compound, space group, system, theory, remark, result
P-4m2 HgCdTe2(100) [zincblende (110)] on P42/mnm NiF2(100), -, -, ML-r²SCAN+rVV10 with HSE06 band edges, -, ΔE_v (HgCdTe2 relative to NiF2) 3.17 eV
"ZnxCd1−xSe (x = 0.3125)/CdxMg1−xSe (x = 0.6875) heterostructure, (001) orientation, at the in-plane lattice constant of InP", -, -, ML-HSE06 with spin–orbit coupling, this method failed a lab check, ΔE_v (Zn0.3125Cd0.6875Se relative to Cd0.6875Mg0.3125Se) 0.19 eV
hexagonal HfBe2, "P6/mmm, No. 191", -, ML-r2SCAN, -, predicted band gap 0.00 eV
trigonal SrAg4F6, "P3, No. 143", -, ML-r2SCAN, -, m_h* 10.8 m₀
monoclinic SrNiRuGaGe, "P21, No. 4", -, ML-r2SCAN, -, enthalpy of formation -0.46 eV atom⁻¹
Cd0.25Mg0.75S0.9375Se0.0625/Al0.25Ga0.75As on Ge(110), -, -, ML-HSE06 with spin–orbit coupling, this method failed a lab check, ΔE_c (Al0.25Ga0.75As relative to Cd0.25Mg0.75S0.9375Se0.0625) 0.09 eV
ScZn3As3, R-3, (11-23) surface, ML-r2SCAN, -, ionization potential 4.57 eV
monoclinic ScV2O6, "Cm, No. 8", -, ML-r²SCAN+U+rVV10, -, shear modulus 40.1 GPa
rhombohedral MgAlPS, "R3m, No. 160", P vacancy, ML-HSE06, further charges may be stable, (1-/0) CTL above the VBM 2.38 eV
cubic Zn3SnO, "Pm-3m, No. 221", "O interstitial migration, ion charge: -2, path: the easiest", ML-r²SCAN on a learned potential's paths, -, migration energy 0.54 eV
1L Bi2Se3 on an Au(111) electrode, -, -, ML-r²SCAN+rVV10 with HSE06 band edges, this method failed a lab check, Schottky barrier height for electrons -0.69 eV
amorphous SiO2/HfO2 interface modified by an oxide layer of 75 at.% Gd and 25 at.% Rb on a cation basis, -, -, ML-r2SCAN, a learned potential made the glass; this method failed a lab check; the HfO2 is largely crystalline, shift in threshold voltage -0.857 V
Nb12Al3Ag4Au4, P3m1, "neutral Al vacancy, Al-rich", ML-r2SCAN, -, formation energy 3.14 eV
Zr6As2N, C2/m, (20-1) surface, ML-RPBE, -, N adsorption energy (RPBE) -2.61 eV
cubic AlB4O6N, "F-43m, No. 216", -, ML-r2SCAN, -, shear modulus 195 GPa
cubic Zr3SiO8, "P-43m, No. 215", -, ML-r2SCAN, -, m_h* 3.5 m₀
hexagonal Cs2Br3O8(BrO3), "P63, No. 173", -, ML-HSE06, -, predicted band gap 5.30 eV
orthorhombic Ba3Ti2O7, "Cmc21, No. 36", -, ML-r²SCANh, without LO-TO splitting, ω_max(Γ) 695 cm-1
"amorphous Te–Mg–O (29.6 at.% Te, 5.6 at.% Mg and 64.8 at.% O)", -, -, an ML model of a learned potential, -, mass density ρ_m 4.59 g/cm³
"CaSnO3/LaAlxSc1−xO3 (x = 0.25) heterostructure, (001) orientation, at the in-plane lattice constant of K0.5Ag0.5TaO3", -, -, an ML model of a dielectric-dependent hybrid with spin–orbit coupling, this method failed a lab check, ΔE_c (LaAl0.25Sc0.75O3 relative to CaSnO3) 2.22 eV
monoclinic Ba6Cu2AgAu2, "C2/m, No. 12", -, ML-r2SCAN, -, intrinsic resistivity at 300 K 63 uOhm cm
Zn2GaSbN4, I-4m2, (100) surface, "ML-BEEF-vdW, on RPBE's structures", -, E_ads of CO (BEEF-vdW) -1.09 eV
monoclinic Sm2Al3Zn3Cu7Tc (100) surface, "P21, No. 4", -, ML-r2SCAN, -, surface energy σ 1.45 J/m^2
hexagonal ZnGa(CN2)N (11-20) surface, "P63mc, No. 186", from the bulk band edges, ML-r²SCAN+rVV10, -, ionization potential 5.65 eV